The point defect V_{Pt}⁰ in Ba6P5Pt12Si15Sr2 (Ibam, no. 72) (Pt-rich chemical potentials) was studied in ML-DFT (r2SCAN), where its defect formation enthalpy ΔHf equals 1.85 eV. Within ML-r²SCAN+rVV10, Ag3CsK2Sb2 (R-3m, no. 166) is found to have a hole mass of 0.69 mₑ. Within ML-DFT (r2SCAN), copper niobium sulfide (Cu3NbS4) (Pmn2_1, no. 31) is found to have a hole mass of 1.38 mₑ. Within ML-r²SCAN+rVV10, amorphous Te27.7Si5.7O66.7 (remark: a learned potential made the glass) is found to have a formation energy of -1.38 eV atom⁻¹.